Properties predicted by machine learning for real and hypothetical materials

compound  space group  method  result
C8H5FO4  P21/c  ML-r2SCAN meta-GGA  phonon band center 998 1/cm
Sc2ZrRh9  P4/mmm  ML-r2SCAN meta-GGA  unscreened intraband plasma energy 5.5 eV